These calculated values have been blurred a little, so none is exact.

Density functional theory with approximate r²SCAN+rVV10 puts the work of separation for SrTl (111) grown on AgCoO2 (0001) (remark: this method failed a lab check: work of separation) at 3.47 J/m^2.
For P63/mmc NiAs(10-11) on Cmc21 ZrGeTe4(010) (remark: this method failed a lab check: work of separation), approximate r²SCAN+rVV10 gives the work of separation as about 0.30 J/m^2.
The approximate r²SCAN+rVV10 data give the work of separation for RuO2 (100) grown on TiAl3 (112) as 4.95 J/m^2.
Going by approximate r²SCAN+rVV10, the work of separation for LiNbO2 (0001) grown on Zr3GeO8 (101) should be about 2.00 J/m^2.
Property: work of separation; system: Er (10-11) grown on Zr2Se (010); approximate r²SCAN+rVV10 value: 2.45 J/m^2.
When P6/mmm TiB2(10-11) on F-43m GaSb(110) (remark: this method failed a lab check: work of separation) is treated with approximate r²SCAN+rVV10, the work of separation is about 1.01 J/m^2.
For reference, the approximate r²SCAN+rVV10 work of separation for TiP2S6 (100) grown on BeAl2O4 (101) is 0.4 J/m^2.
Turning to RbErS2 (10-14) grown on MgS (100), the approximate r²SCAN+rVV10 work of separation amounts to about 0.23 J/m^2.
As for Co (0001) bonded to AlPO4 (10−12) (remark: this method failed a lab check: a work of adhesion's change between two substrates), the work of separation with approximate r²SCAN+rVV10 comes out at about 0.69 J/m^2.
The predicted work of separation for NbGa3 (001) grown on Ho (10-10), using approximate r²SCAN+rVV10, is about 2.83 J/m^2.
The work of separation for Th (100) grown on MgSe (100) (remark: this method failed a lab check: work of separation), according to approximate r²SCAN+rVV10, is about 1.26 J/m^2.
